Predictions of a model fitted to DFT for possibly hypothetical materials:

With ML-r2SCAN meta-GGA, we obtain for cubic CaTiF6(100) surface in Fm-3m, No. 225 a γ_surf of 0.32 J/m2. With ML-r2SCAN meta-GGA, we obtain for largely disordered Zn3Ca on amorphous Al2O3 (remark: a learned potential made the glass; this method failed a lab check) a gate electrode EWF of 3.40 eV. Calculations on the Na/β-Ga2O3 (100) metal-semiconductor junction with ML-r2SCAN meta-GGA yield an interfacial energy σ of -2.30 J/m2. With ML-r2SCAN meta-GGA, we obtain for BaCaO2 in Pnma a valence-band hole effective mass of 2.35 m_e. Calculations on triclinic Cs2Na3Gd5O10 in P-1, No. 2 (at 300 kelvin) with ML-r2SCAN meta-GGA yield a lattice contribution to thermal conductivity in the isotopically pure limit of 2.48 W/mK. With ML-r²SCAN+rVV10, we obtain for amorphous Si50Mg31Al19 oxide (remark: a learned potential made the glass) a formation energy per atom of -3.02 eV atom⁻¹. With an ML model of the study of a defect (r²SCAN, against HSE06's band edges), we obtain for In on N's site in Zn2SnGeN4 in Pmn21 (remark: further charges may be stable) an energy of formation of the defect with the Fermi energy at the gap centre, in the growth limit that favours it of 4.14 eV. With ML-r2SCAN meta-GGA, we obtain for orthorhombic Ca2GaSnN3 in Cmc21, No. 36 a valence-band hole effective mass of 0.95 m_e. Calculations on Al0.51Sc0.33Sr0.16O0.998N0.281 glass with ML-HSE06 hybrid DFT (remark: a learned potential made the glass) yield a predicted band gap (tail states included) of 3.96 eV. With ML-r2SCAN meta-GGA, we obtain for orthorhombic Ca2OS(001) surface in Pmmn, No. 59 an ionization potential (IP) of 4.60 eV. With ML-r²SCAN on a learned potential's paths, we obtain for migration of the gallium vacancy in orthorhombic RuGa2 in Fddd, No. 70 (path: the easiest) an activation barrier for hopping of 0.54 eV. Calculations on Fe55Si13B32 glass (at.%) with ML-r2SCAN meta-GGA (remark: a learned potential made the glass) yield a formation energy per atom of -0.04 eV atom⁻¹.